Estimated by a model fitted to DFT

We ran ML-estimated HSE06 on the Sr_Hf-Mn_i complex in monoclinic HfO2 and found that its binding energy (positive if they attract) (Sr_Hf(-2) + Mn_i(+1) → Sr_Hf–Mn_i(-1)) is 0.91 eV.